Estimates, from a fitted model

Columns: ML-estimated bandgap [eV]; ML-estimated modulus of rigidity [GPa]; ML-estimated T_m [K]; ML-estimated energy of formation [eV per atom]
K2Ga3LiSe6 = 2.7 14.1 1025 -1.10
Rb2SeBr6 = 2.1 7.7 875 -1.03
Sr2ZnSe2S6O = 2.5 19.1 869 -1.08
CuIn0.27Ga0.73Te1.87Se0.13 = 1.2 23.3 1059 -0.36
KFe(WO4)2 = 2.5 22.9 1332 -2.12
Sr2GeB2O7 = 5.6 61 1667 -2.90
RbAl2In2Ag3Te8 = 1.4 13.7 1023 -0.50
Br6Ba4Te = 4.2 13.7 1249 -2.46
Al0.22Ga0.78P = 2.3 53 1723 -0.58
NaDySe2 = 3.0 26.4 1716 -1.92
BaHClO = 6.4 15.0 948 -2.39
SrCuS3 = 1.3 23.1 1080 -1.06
RbAl0.1Ga0.9S2 = 3.6 12.5 1143 -1.30
YAgSe2 = 1.9 23.6 1394 -1.39
P0.02Ti0.98WO4 = 0.8 97 1854 -2.63
TiS0.2O1.8 (P42/mnm, tetragonal) = 2.1 82 1800 -3.08
YbFe0.3Cr0.7O3 (Pnma, orthorhombic) = 1.9 84 2102 -2.95
ZnW0.75Mo0.25O4 = 3.3 47.7 1404 -2.07
SnPtSe = 0.54 56 1496 -0.64
Ag7.9Li0.1SiS6 = 1.6 12.6 1128 -0.27
La3Mg9Mo2P13 = 0.70 41.6 1678 -0.90
K2Rb2HfS4 = 3.4 7.8 1167 -1.60
Cs0.1Rb1.9SeCl6 = 2.6 7.8 818 -1.28
Cs2Na2GeS4 = 3.3 8.9 1019 -1.26
TeN2 = 2.4 16.0 560 0.69
ordered GaSi0.5Ge0.5S3 = 2.8 19.3 1031 -0.76
BaLiB3O0.1S5.9 = 3.4 11.9 946 -1.07
Rb2IrBr6 = 1.5 6.1 757 -1.15
HfZr2S7 = 1.7 24.9 1607 -1.73
Cs1.8K0.2SnH12N6 (P-3, trigonal) = 3.4 12.1 619 -0.30
ErIn3Se0.3S5.7 = 1.5 26.7 1317 -1.12
Rb2Cd(SiSe3)2 = 2.6 10.7 976 -0.96